Provenance: each value below was estimated by a machine-learned model emulating the named method, and none was calculated or measured. Some random noise has been added.

The surrogate HSE06 data give the binding energy (positive if they attract) (between neutral defects) for the (Li_i–Co_i) defect complex in BN (F-43m) as 2.06 eV.
The surrogate r2SCAN functional places the work of separation (relaxed, with the impurity staying on whichever surface gives the lower energy) for the Bi(0001)/Ti-ended TiB₂(0001) (aluminium diboride structure) stack with 1.71 ML of F between the layers (remark: not checked against measurements) at 0.1 J m⁻².
If surrogate HSE06 is used for a Co substitutional on Si paired with the Pt interstitial in zinc-blende SiGe (F-43m, #216, alloy in an ordered configuration), the resulting binding energy E_b for neutral defects (positive = bound) is 1.85 eV.
Surrogate HSE06 predicts the binding energy (positive if they attract) (between neutral defects) for a Co–Ti defect pair (Co_{i}–Ti_{Si}) in Si-I to be 1.2 eV.
If you need the E_b (neutral pair from neutral constituents, isolated defects minus complex) for a nearest-neighbor V_Zn–Ptᵢ pair in cubic zinc sulphide, surrogate HSE06 gives 4.90 eV.
Applied to a Be dopant on a Ti site neighboring the Ti self-interstitial in anatase (TiO2), surrogate HSE06 gives the E_bind (energy cost of separating the pair) for neutral defects as 5.1 eV.
For a Ni_Ge-Sb_Ge pair in zinc-blende GeSi (an ordered alloy), surrogate HSE06 gives the pair binding energy (neutral defects, energy cost of separating the pair) as about 1.1 eV.
For the a-B₀.₉Hf₀.₁O₁.₅₅/Si(001) heterointerface hosting one B atom in an interstitial position (remark: an idealized interface; a learned potential made the glass), surrogate r2SCAN gives the segregation energy (minimum dopant energy over interface sites minus its energy within the semiconductor) as -0.9 eV.
The surrogate r2SCAN+rVV10 prediction for the work of separation (relaxed, with the impurity staying on whichever surface gives the lower energy) of Pd₂Si(0001) (Fe2P structure) covered first with C at 0.44 monolayer coverage and then with Ir(111) (remark: this method has passed no lab check, and failed one on pairs that react) is about 2.8 J m⁻².
Surrogate r2SCAN puts the segregation energy per atom (most stable interface position minus a position inside the semiconductor) for C occupying one Si site at the interface that Si(001) forms with Er₂Pt (relaxed from COD 1524412) (remark: an idealized interface) at about -1.7 eV.
The surrogate HSE06 functional places the interstitial detachment energy (cost of moving the added interstitial far from the cluster, all species neutral) for the dopant-decorated vacancy Sb3V in diamond cubic Si (Fd-3m) after capturing interstitial Cu at 2.9 eV.
The interstitial detachment energy (cost of moving the added interstitial far from the cluster, all species neutral) for a vacancy with three Zn on neighbouring lattice sites in diamond-cubic Ge (Fd-3m) with Pt at an interstitial site attached, according to surrogate HSE06, is about 2.50 eV.
System: interstitial B next to interstitial Pt in CaF2 (Fm-3m); functional: surrogate HSE06; Eb for neutral pair from neutral constituents (positive = bound): 3.8 eV.
Entry for a sodium–lithium defect pair (Na_{i}–Li_{i}) in tetragonal strontium titanate (I4/mcm): surrogate HSE06 Eb (positive if bound) for neutral defects = 0.67 eV.
If you need the relaxed interfacial work of separation for TiO₂(100) (rutile structure) coated with TiN(001), with an amount of H equivalent to 0.55 ML at the boundary (remark: this method failed a lab check: a work of adhesion's change between two substrates), surrogate r2SCAN+rVV10 gives 0.2 J m⁻².
In the case of LiF(110) (rock salt structure) coated with Rh(111), with 3.8 atoms/nm² of Cl at the boundary (remark: not checked against measurements), the relaxed separation work from surrogate r2SCAN is about 0.00 J m⁻².
